At the ML-HSE06 + SOC level, the In$_{0.25}$Al$_{0.0625}$Ga$_{0.6875}$As/InAlAs (In content 43.75%) interface on a (001) InP substrate (remark: this method failed a lab check) shows a CBM of In$_{0.4375}$Al$_{0.5625}$As relative to In$_{0.25}$Al$_{0.0625}$Ga$_{0.6875}$As of 0.47 eV. At the ML-r2SCAN meta-GGA level, Hg$_{2}$HfO$_{4}$ (001) (C2) shows an IP of 6.68 eV. According to ML-DD-RSH-CAM, a fluorine dopant on a selenium site in GeAsSe (C2/m) (remark: further charges may be stable) has a (0/-) defect level above the top of the valence band of 0.69 eV. At the ML-r²SCAN+rVV10 level, the interface between Ga (010) and Mo$_{2}$B (101) (CuAl2 type) (remark: this method failed a lab check) shows an ideal work of separation (W$_{sep}$) of 3.43 J m-2. At the ML-HSE06 hybrid DFT level, a potassium self-interstitial in K$_{3}$TiO$_{3}$(NH$_{2}$) (P$\bar{1}$) (remark: further charges may be stable) shows a (+/0) defect level above the top of the valence band of 4.75 eV. At the ML-r2SCAN meta-GGA level, Pt8Ge (I4/mmm) shows a predicted band gap of 0.00 eV. At the ML-r2SCAN meta-GGA level, K$_{2}$ZrGa$_{2}$P$_{2}$Pd$_{3}$ (P4mm) shows a mean linear CTE at 300 K of 18.5 ×10⁻⁶ K⁻¹. At the ML-HSE06 hybrid DFT level, La$_{3}$SmZr$_{4}$O$_{14}$ (R$\bar{3}$m) shows a formation energy of -3.66 eV/atom. At the ML-r²SCAN+rVV10 with HSE06 band edges level, a cadmium-on-tellurium antisite defect in MgCdTe$_{2}$ (P3m1) (remark: further charges may be stable) shows a (0/-) defect level above the top of the valence band of 1.99 eV. At the ML-r²SCAN+U level, Cu$_{2}$MnV$_{3}$(TaO$_{4}$)$_{6}$ (P1) shows a B$_{0}$ of 170 GPa. According to ML-r2SCAN meta-GGA, As$_{4}$Os$_{3}$S$_{4}$ (Amm2) has an electron effective mass of 0.76 m_e. According to ML-r2SCAN meta-GGA, Ti7Sn2Ge6O21 (C2/c) has a B$_{0}$ of 40.9 GPa. According to ML-HSE06 + SOC, the In$_{0.4375}$Al$_{0.0625}$Ga$_{0.5}$P/Ge interface on a (001) GaAs substrate (remark: this method failed a lab check) has a CBM of Ge relative to In$_{0.4375}$Al$_{0.0625}$Ga$_{0.5}$P of -0.26 eV. According to ML-r2SCAN meta-GGA, CsTaNb2O8 (P21/m) has an electron effective mass of 2.10 m_e. At the ML-r2SCAN meta-GGA level, Hf$_{2}$PTe (P6$_{3}$/mmc) shows a formation energy of -1.15 eV/atom. According to ML-r²SCAN+rVV10 with HSE06 band edges, a cobalt dopant on a selenium site in GeSeS (P2$_{1}$/c) (remark: further charges may be stable) has a (0/-) defect level above the top of the valence band of 1.53 eV.